{"formula": "BaPbO3 (121)/Zn2SnO4 (010) [spinel (110)] heterojunction", "xc": "ML-r2SCAN+rVV10 with HSE06 band edges", "VBO (BaPbO3 relative to Zn2SnO4) [eV]": 0.18}
{"formula": "BeAlCrO4", "sg": "P4_122, No. 91", "xc": "ML-HSE06", "optical dielectric constant": 3.62}
{"formula": "BaTb5Al3Ge2Au7", "sg": "Cmmm, No. 65", "case": "(0 1 0) surface", "xc": "ML-r2SCAN", "surface energy γ [J/m²]": 0.71}
{"formula": "Al2O3/AuY interface", "xc": "ML-r2SCAN", "remark": "a learned potential made the glass; this method failed a lab check", "effective work function [eV]": 3.48}
{"formula": "YGa2 (10-11)/HgF2 (111) interface", "xc": "ML-r2SCAN+rVV10 with HSE06 band edges", "remark": "this method failed a lab check", "n-type Schottky barrier [eV]": -0.29}
{"formula": "HgNbF6", "sg": "C2, No. 5", "xc": "ML-r2SCAN", "conduction-band effective mass [m0]": 4.5}
{"formula": "CaTi2Cu2", "sg": "I4/mmm, No. 139", "case": "(0 0 1) surface", "xc": "ML-r2SCAN+rVV10", "E_vac − E_F [eV]": 2.60}
{"formula": "Be2Al5Si2As9", "sg": "C222_1, No. 20", "case": "point defect Cr_Si", "xc": "an ML model of the study of a defect (r2SCAN, against HSE06's band edges)", "remark": "further charges may be stable", "defect formation enthalpy at mid-gap E_F under the growth conditions most favourable to the defect [eV]": 1.29}
{"formula": "Ti2V6BC", "sg": "P-1", "xc": "ML-r2SCAN", "E_form [eV per atom]": -0.31}
{"formula": "ZnCr2Mo2PtO12", "sg": "P4_2nm, No. 102", "xc": "ML-r2SCAN", "E_form [eV per atom]": -1.87}
{"formula": "ZnxCd1−xTe (x = 0.0625)/CdxMg1−xTe (x = 0.75) heterojunction, coherently strained to (110)-oriented InSb", "xc": "ML-HSE06 with spin–orbit coupling", "remark": "this method failed a lab check", "CBO (Cd0.75Mg0.25Te relative to Zn0.0625Cd0.9375Te) [eV]": 0.21}
{"formula": "Na2K4Ta", "sg": "I4/mmm, No. 139", "xc": "ML-r2SCAN", "K_0 [GPa]": 8.4}
{"formula": "Fe2Bi", "sg": "P-1, No. 2", "xc": "ML-PBEsol", "intrinsic resistivity at 300 K [μΩ-cm]": 46.2}
{"formula": "ordered CsI0.25Cl0.75", "sg": "Ibam, No. 72", "xc": "ML-r2SCAN+rVV10", "conduction-band effective mass [m0]": 0.42}
{"formula": "Ti2ON2", "sg": "C2/c", "xc": "ML-evGW0", "estimated band gap [eV]": 2.07}
{"formula": "BaMgVF6", "sg": "P3", "xc": "ML-r2SCAN+U", "m_h* [m0]": 44}